Estimates, from a fitted model

For each compound: ML-estimated E_g [electron volts]; ML-estimated high-frequency relative permittivity
La3Sr0.8Mn0.2GaS7: 2.40 6.1
RbBaCO$_3$F (No. 187): 6.24 2.48
GaP$_{0.05}$Sb$_{0.95}$: 0.71 14.3
Te$_{0.1}$Al$_{0.9}$Sb$_{0.91}$Hg$_{0.09}$: 1.34 10.7
Sr$_3$Sc$_2$Cu$_2$Se$_5$N$_2$: 1.31 7.2
Ba$_{0.94}$Cd$_{0.06}$Fe$_{1.79}$Se$_3$: 0.29 7.7
Zn0.78Cd2.22P2: 0.86 13.2
La$_{1.3}$Ti$_{0.7}$O$_{2.28}$Br$_{0.66}$: 1.30 4.71